# Surrogate-model predictions for materials that may not exist (not simulated directly)

Calculations on Ni(001) on B2O3(01−11) (trigonal boria structure) with ML-r2SCAN+rVV10 with HSE06 band edges yield an n-SBH of 3.30 eV.

With ML-HSEsol, we obtain for HgZnS2 (space group P-4m2) a total (electronic + ionic) dielectric constant of 13.2.

With an ML model of a learned potential, we obtain for glassy Si₁₆Te₇₂Se₁₂ a volumetric mass density of 4.87 g/cm3.

With ML-r2SCAN meta-GGA, we obtain for PtSr on amorphous Al2O3 with 2 O/nm² between them (remark: a learned potential made the glass) a W_sep (unrelaxed) of 2.20 J/m^2.

With ML-r2SCAN meta-GGA, we obtain for Zr₈Tc (space group R32, no. 155) a bare plasma frequency ωpl of 3.25 eV.

With ML-r2SCAN meta-GGA, we obtain for Si3Sr on amorphous SiO2 (remark: a learned potential made the glass) a W_sep (unrelaxed) of 1.34 J/m^2.

With ML-r2SCAN+rVV10 with HSE06 band edges, we obtain for R-3m Bi2Te3(0001) on R-3m Sb2Te3(0001) a valence band offset (Bi₂Te₃ relative to Sb₂Te₃) of -0.56 eV.

With ML-HSE06 hybrid DFT, we obtain for GaSn4Sb5 (space group R3m) an estimated bandgap of 0.23 eV.

With ML-r2SCAN+rVV10, we obtain for Y₂B (110) (space group P4/nmm, no. 129) an E_vac − EF of 3.02 eV.

Calculations on LiBeSn (space group F4̄3m, no. 216) with ML-r2SCAN+rVV10 yield an E_form of -0.01 eV per atom.

Calculations on La₆Mg₂₃P (110) (space group Fm3̄m, no. 225) with an ML model of the study of adsorption in HSE06+D4 (starting from r2SCAN's structures) yield a H* adsorption energy ΔE_ads (hybrid DFT, HSE06+D4) of -0.94 eV.

Calculations on TaFe7C (space group I-4m2) with ML-r2SCAN meta-GGA yield an E_form of 0.01 eV per atom.

Calculations on Na₂Te(110)/InP(110) with ML-r2SCAN+rVV10 with HSE06 band edges yield a valence band offset (Na₂Te relative to InP) of -0.64 eV.

Calculations on In₈W₇Se₂₂ (space group P6̄, no. 174) with ML-r2SCAN+rVV10 yield a lattice contribution to the thermal conductivity at room temperature (directional average, single isotope per element, r2SCAN + BTE) of 5.1 W/mK.

Calculations on Ca₃Zn₂Cr₃Ni₆Rh₈ (space group Im3̄m, no. 229) with ML-r2SCAN meta-GGA yield a bare plasma frequency ωpl of 2.95 eV.

Calculations on Co7Ni5 (space group P21/m) with ML-r2SCAN, from the Fermi surface yield a mean plasma energy ħω_p of 6.11 eV.